Surrogate-model predictions

At the ML-HSE06 level, an aluminum–chromium defect pair (Al(i)–Cr(i)) in 2H-aluminium nitride shows a binding energy (> 0 is attractive) for Al(i)^3+ + Cr(i)^+ ⇌ (Al(i)–Cr(i))^4+ of -0.93 eV.
At the surrogate HSE06 level, a germanium–indium defect pair (Ge(Si)–In(Si)) in β-trisilicon tetranitride (P63/m) shows a binding energy (> 0 is attractive) for neutral defects of -0.02 eV.
At the ML-HSE06 level, a selenium–zirconium defect pair (Se(O)–Zr(Ga)) in β-gallium sesquioxide (C2/m) shows a binding energy (> 0 is attractive) for neutral defects of -0.38 eV.
According to estimated HSE06, a carbon–fluorine defect pair (C(In)–F(i)) in c-diindium trioxide has a binding energy (> 0 is attractive) for neutral defects of 2.71 eV.
At the surrogate HSE06 level, a carbon–sodium defect pair (C(S)–Na(Mo)) in molybdenite (moly disulfide) (P63/mmc) shows a binding energy (> 0 is attractive) for Fermi energy at the conduction band edge of -0.24 eV.
At the surrogate HSE06 level, an aluminum–phosphorus defect pair (Al(Ga)–P(Ga)) in zinc-blende gallium monoarsenide shows a binding energy (> 0 is attractive) for Al(Ga)^0 + P(Ga)^0 ⇌ (Al(Ga)–P(Ga))^0 of 0.11 eV.
At the estimated HSE06 level, a beryllium–oxygen defect pair (Be(Ga)–O(i)) in InGaZnO4 (indium gallium zinc oxide) (P2/m) (alloy in an ordered configuration) shows a binding energy (> 0 is attractive) for neutral defects of 1.19 eV.
According to estimated HSE06, a gallium–scandium defect pair (Ga(O)–Sc(Si)) in quartz (silicon(IV) oxide) (P3221) has a binding energy (> 0 is attractive) for Ga(O)^3+ + Sc(Si)^- ⇌ (Ga(O)–Sc(Si))^2+ of 4.49 eV.
At the estimated HSE06 level, interstitial Fe next to interstitial H in anatase TiO2 (I41/amd) shows a binding energy (> 0 is attractive) for neutral defects of -0.07 eV.
At the ML-HSE06 level, a tantalum–zirconium defect pair (Ta(Ga)–Zr(Ga)) in hexagonal gallium mononitride shows a binding energy (> 0 is attractive) for Ta(Ga)^2+ + Zr(Ga)^+ ⇌ (Ta(Ga)–Zr(Ga))^3+ of -0.78 eV.
According to estimated HSE06, F on C's site next to S on Si's site in 4H-SiC (P63mc) has a binding energy (> 0 is attractive) for F(C)^+ + S(Si)^+ ⇌ (F(C)–S(Si))^2+ of 1.54 eV.
At the ML-estimated HSE06 level, Si on Al's site next to Sr on Al's site in alpha-Al2O3 (R-3c) shows a binding energy (> 0 is attractive) for neutral defects of 7.2 eV.
According to ML-predicted HSE06, a cadmium–nitrogen defect pair (Cd(Ga)–N(P)) in zinc-blende gallium monophosphide has a binding energy (> 0 is attractive) for Fermi energy at the conduction band edge of 0.41 eV.
According to estimated HSE06, a gallium–niobium defect pair (Ga(Zn)–Nb(Zn)) in wurtzite zinc monoxide (P63mc) has a binding energy (> 0 is attractive) for Ga(Zn)^+ + Nb(Zn)^3+ ⇌ (Ga(Zn)–Nb(Zn))^4+ of -1.26 eV.
According to ML-predicted HSE06, an yttrium–iron defect pair (Y(Sn)–Fe(i)) in rutile tin(IV) oxide has a binding energy (> 0 is attractive) for Y(Sn)^- + Fe(i)^3+ ⇌ (Y(Sn)–Fe(i))^2+ of 1.81 eV.
At the surrogate HSE06 level, a nitrogen–tellurium defect pair (N(As)–Te(As)) in cubic boron monoarsenide (F-43m) shows a binding energy (> 0 is attractive) for neutral defects of 0.86 eV.